Within ML-HSE06 + SOC, In0.1875Al0.1875Ga0.625As0.5Sb0.5/CdSe0.875Te0.125 on GaSb(001) (remark: this method failed a lab check) is found to have a valence band offset E$_{v}$(In$_{0.1875}$Al$_{0.1875}$Ga$_{0.625}$As$_{0.5}$Sb$_{0.5}$) − E$_{v}$(CdSe$_{0.875}$Te$_{0.125}$) of 0.98 eV.
Within ML-HSE06 + SOC, the junction between In$_{0.1875}$Al$_{0.75}$Ga$_{0.0625}$N and MgZnO (Mg content 37.5%), coherently strained to (0001)-oriented GaN (remark: this method failed a lab check) is found to have a valence band offset E$_{v}$(In$_{0.1875}$Al$_{0.75}$Ga$_{0.0625}$N) − E$_{v}$(Mg$_{0.375}$Zn$_{0.625}$O) of -0.05 eV.
Within ML-HSE06 + SOC, the junction between Al$_{0.5625}$Ga$_{0.4375}$As$_{0.625}$Sb$_{0.375}$ and GaPSb (Sb content 68.75%), coherently strained to (001)-oriented In$_{0.6875}$Ga$_{0.3125}$As (remark: this method failed a lab check) is found to have a valence band offset E$_{v}$(Al$_{0.5625}$Ga$_{0.4375}$As$_{0.625}$Sb$_{0.375}$) − E$_{v}$(GaP$_{0.3125}$Sb$_{0.6875}$) of -0.33 eV.
the junction between GaSb and ZnMgTe (Zn content 87.5%), coherently strained to (001)-oriented InP was studied in ML-HSE06 + SOC (remark: this method failed a lab check), where its valence band offset E$_{v}$(GaSb) − E$_{v}$(Zn$_{0.875}$Mg$_{0.125}$Te) equals 0.89 eV.
In0.125Al0.5625Ga0.3125As/GaP on AlAs0.6875Sb0.3125(001) was studied in ML-HSE06 + SOC (remark: this method failed a lab check), where its valence band offset E$_{v}$(In$_{0.125}$Al$_{0.5625}$Ga$_{0.3125}$As) − E$_{v}$(GaP) equals -0.14 eV.
Within ML-HSE06 + SOC, the junction between AlGaN (Al content 18.75%) and InAlN (In content 25%), coherently strained to (0001)-oriented ZnO (remark: this method failed a lab check) is found to have a valence band offset E$_{v}$(Al$_{0.1875}$Ga$_{0.8125}$N) − E$_{v}$(In$_{0.25}$Al$_{0.75}$N) of 0.13 eV.
In0.9375Ga0.0625As/Al0.75Ga0.25Sb on In0.75Al0.25As(001) was studied in ML-HSE06 + SOC (remark: this method failed a lab check), where its valence band offset E$_{v}$(In$_{0.9375}$Ga$_{0.0625}$As) − E$_{v}$(Al$_{0.75}$Ga$_{0.25}$Sb) equals -0.40 eV.
the junction between InGaSb (In content 56.25%) and In$_{0.8125}$Al$_{0.1875}$As$_{0.3125}$Sb$_{0.6875}$, coherently strained to (001)-oriented In$_{0.25}$Al$_{0.75}$As was studied in ML-HSE06 + SOC (remark: this method failed a lab check), where its valence band offset E$_{v}$(In$_{0.5625}$Ga$_{0.4375}$Sb) − E$_{v}$(In$_{0.8125}$Al$_{0.1875}$As$_{0.3125}$Sb$_{0.6875}$) equals 0.29 eV.
Within ML-HSE06 + SOC, the junction between Al$_{0.6875}$Ga$_{0.3125}$As$_{0.3125}$P$_{0.6875}$ and Al$_{0.25}$Ga$_{0.75}$As$_{0.5625}$P$_{0.4375}$, coherently strained to (001)-oriented AlP (remark: this method failed a lab check) is found to have a valence band offset E$_{v}$(Al$_{0.6875}$Ga$_{0.3125}$As$_{0.3125}$P$_{0.6875}$) − E$_{v}$(Al$_{0.25}$Ga$_{0.75}$As$_{0.5625}$P$_{0.4375}$) of -0.43 eV.
the junction between InGaSb (In content 62.5%) and InP, coherently strained to (110)-oriented In$_{0.4375}$Al$_{0.5625}$As$_{0.4375}$P$_{0.5625}$ was studied in ML-HSE06 + SOC (remark: this method failed a lab check), where its valence band offset E$_{v}$(In$_{0.625}$Ga$_{0.375}$Sb) − E$_{v}$(InP) equals 1.59 eV.
the junction between InP and InGaAs (In content 43.75%), coherently strained to (001)-oriented InP$_{0.9375}$Sb$_{0.0625}$ was studied in ML-HSE06 + SOC (remark: this method failed a lab check), where its valence band offset E$_{v}$(InP) − E$_{v}$(In$_{0.4375}$Ga$_{0.5625}$As) equals -0.47 eV.
Within ML-HSE06 + SOC, GaAs0.6875Sb0.3125/In0.8125Ga0.1875As0.0625P0.9375 on GaSb(001) (remark: this method failed a lab check) is found to have a valence band offset E$_{v}$(GaAs$_{0.6875}$Sb$_{0.3125}$) − E$_{v}$(In$_{0.8125}$Ga$_{0.1875}$As$_{0.0625}$P$_{0.9375}$) of 0.57 eV.
Within ML-HSE06 + SOC, the junction between InAsP (P content 68.75%) and InP, coherently strained to (110)-oriented GaAs (remark: this method failed a lab check) is found to have a valence band offset E$_{v}$(InAs$_{0.3125}$P$_{0.6875}$) − E$_{v}$(InP) of 0.24 eV.
Within ML-HSE06 + SOC, the junction between In$_{0.0625}$Al$_{0.9375}$As$_{0.0625}$P$_{0.9375}$ and AlGaAs (Al content 43.75%), coherently strained to (110)-oriented Ge (remark: this method failed a lab check) is found to have a valence band offset E$_{v}$(In$_{0.0625}$Al$_{0.9375}$As$_{0.0625}$P$_{0.9375}$) − E$_{v}$(Al$_{0.4375}$Ga$_{0.5625}$As) of -0.63 eV.
Within ML-HSE06 + SOC, the junction between AlGaP (Al content 62.5%) and GaAsSb (Sb content 12.5%), coherently strained to (110)-oriented AlAs$_{0.4375}$Sb$_{0.5625}$ (remark: this method failed a lab check) is found to have a valence band offset E$_{v}$(Al$_{0.625}$Ga$_{0.375}$P) − E$_{v}$(GaAs$_{0.875}$Sb$_{0.125}$) of -0.66 eV.
the junction between InAlAs (In content 75%) and HgCdS (Hg content 68.75%), coherently strained to (001)-oriented AlAs was studied in ML-HSE06 + SOC (remark: this method failed a lab check), where its valence band offset E$_{v}$(In$_{0.75}$Al$_{0.25}$As) − E$_{v}$(Hg$_{0.6875}$Cd$_{0.3125}$S) equals 0.73 eV.
Within ML-HSE06 + SOC, InAs0.4375P0.5625/In0.1875Ga0.8125As on InP(001) (remark: this method failed a lab check) is found to have a valence band offset E$_{v}$(InAs$_{0.4375}$P$_{0.5625}$) − E$_{v}$(In$_{0.1875}$Ga$_{0.8125}$As) of -0.27 eV.
the junction between MgSSe (Se content 18.75%) and Al$_{0.0625}$Ga$_{0.9375}$P$_{0.875}$Sb$_{0.125}$, coherently strained to (001)-oriented GaAs was studied in ML-HSE06 + SOC (remark: this method failed a lab check), where its valence band offset E$_{v}$(MgS$_{0.8125}$Se$_{0.1875}$) − E$_{v}$(Al$_{0.0625}$Ga$_{0.9375}$P$_{0.875}$Sb$_{0.125}$) equals -2.15 eV.
Within ML-HSE06 + SOC, the junction between InGaAs (In content 81.25%) and In$_{0.375}$Al$_{0.4375}$Ga$_{0.1875}$As, coherently strained to (001)-oriented InP (remark: this method failed a lab check) is found to have a valence band offset E$_{v}$(In$_{0.8125}$Ga$_{0.1875}$As) − E$_{v}$(In$_{0.375}$Al$_{0.4375}$Ga$_{0.1875}$As) of 0.28 eV.
Within ML-HSE06 + SOC, the junction between ZnSeTe (Te content 6.25%) and In$_{0.1875}$Al$_{0.125}$Ga$_{0.6875}$P, coherently strained to (110)-oriented Al$_{0.9375}$Ga$_{0.0625}$P$_{0.75}$Sb$_{0.25}$ (remark: this method failed a lab check) is found to have a valence band offset E$_{v}$(ZnSe$_{0.9375}$Te$_{0.0625}$) − E$_{v}$(In$_{0.1875}$Al$_{0.125}$Ga$_{0.6875}$P) of -0.30 eV.
Within ML-HSE06 + SOC, Al0.4375Ga0.5625As/In0.8125Al0.1875P on InP(001) (remark: this method failed a lab check) is found to have a valence band offset E$_{v}$(Al$_{0.4375}$Ga$_{0.5625}$As) − E$_{v}$(In$_{0.8125}$Al$_{0.1875}$P) of 0.43 eV.
the junction between Hg$_{0.1875}$Zn$_{0.75}$Cd$_{0.0625}$Te and AlSb, coherently strained to (110)-oriented GaSb was studied in ML-HSE06 + SOC (remark: this method failed a lab check), where its valence band offset E$_{v}$(Hg$_{0.1875}$Zn$_{0.75}$Cd$_{0.0625}$Te) − E$_{v}$(AlSb) equals -0.21 eV.
Within ML-HSE06 + SOC, the junction between In$_{0.4375}$Al$_{0.5625}$As$_{0.625}$Sb$_{0.375}$ and GaSb, coherently strained to (001)-oriented GaSb (remark: this method failed a lab check) is found to have a valence band offset E$_{v}$(In$_{0.4375}$Al$_{0.5625}$As$_{0.625}$Sb$_{0.375}$) − E$_{v}$(GaSb) of -0.52 eV.
the junction between InGaAs (In content 25%) and InGaAs (In content 31.25%), coherently strained to (001)-oriented In$_{0.625}$Al$_{0.375}$As was studied in ML-HSE06 + SOC (remark: this method failed a lab check), where its valence band offset E$_{v}$(In$_{0.25}$Ga$_{0.75}$As) − E$_{v}$(In$_{0.3125}$Ga$_{0.6875}$As) equals 0.02 eV.
Within ML-HSE06 + SOC, In0.1875Al0.8125As0.0625P0.9375/GaAs0.625P0.375 on GaAs(110) (remark: this method failed a lab check) is found to have a valence band offset E$_{v}$(In$_{0.1875}$Al$_{0.8125}$As$_{0.0625}$P$_{0.9375}$) − E$_{v}$(GaAs$_{0.625}$P$_{0.375}$) of -0.71 eV.
the junction between AlSb and InAlP (In content 62.5%), coherently strained to (110)-oriented MgSe$_{0.5625}$Te$_{0.4375}$ was studied in ML-HSE06 + SOC (remark: this method failed a lab check), where its valence band offset E$_{v}$(AlSb) − E$_{v}$(In$_{0.625}$Al$_{0.375}$P) equals 0.63 eV.
the junction between InGaAs (In content 18.75%) and Al$_{0.8125}$Ga$_{0.1875}$As$_{0.125}$P$_{0.875}$, coherently strained to (110)-oriented In$_{0.8125}$Ga$_{0.1875}$P was studied in ML-HSE06 + SOC (remark: this method failed a lab check), where its valence band offset E$_{v}$(In$_{0.1875}$Ga$_{0.8125}$As) − E$_{v}$(Al$_{0.8125}$Ga$_{0.1875}$As$_{0.125}$P$_{0.875}$) equals 0.63 eV.
Within ML-HSE06 + SOC, the junction between CdSe and Zn$_{0.4375}$Cd$_{0.5625}$Se$_{0.1875}$Te$_{0.8125}$, coherently strained to (001)-oriented Zn$_{0.5625}$Cd$_{0.4375}$Te (remark: this method failed a lab check) is found to have a valence band offset E$_{v}$(CdSe) − E$_{v}$(Zn$_{0.4375}$Cd$_{0.5625}$Se$_{0.1875}$Te$_{0.8125}$) of -0.56 eV.
Within ML-HSE06 + SOC, the junction between In$_{0.5625}$Al$_{0.375}$Ga$_{0.0625}$As and GaAsSb (Sb content 31.25%), coherently strained to (110)-oriented GaAs (remark: this method failed a lab check) is found to have a valence band offset E$_{v}$(In$_{0.5625}$Al$_{0.375}$Ga$_{0.0625}$As) − E$_{v}$(GaAs$_{0.6875}$Sb$_{0.3125}$) of -0.45 eV.
AlAs0.125Sb0.875/GaAs0.75Sb0.25 on GaSb(001) was studied in ML-HSE06 + SOC (remark: this method failed a lab check), where its valence band offset E$_{v}$(AlAs$_{0.125}$Sb$_{0.875}$) − E$_{v}$(GaAs$_{0.75}$Sb$_{0.25}$) equals -0.36 eV.
the junction between Ge and SiGe (Ge content 93.75%), coherently strained to (001)-oriented In$_{0.375}$Ga$_{0.625}$As was studied in ML-HSE06 + SOC (remark: this method failed a lab check), where its valence band offset E$_{v}$(Ge) − E$_{v}$(Si$_{0.0625}$Ge$_{0.9375}$) equals 0.03 eV.
the junction between InAlAs (In content 50%) and In$_{0.375}$Al$_{0.625}$As$_{0.5625}$P$_{0.4375}$, coherently strained to (001)-oriented GaSb was studied in ML-HSE06 + SOC (remark: this method failed a lab check), where its valence band offset E$_{v}$(In$_{0.5}$Al$_{0.5}$As) − E$_{v}$(In$_{0.375}$Al$_{0.625}$As$_{0.5625}$P$_{0.4375}$) equals 0.06 eV.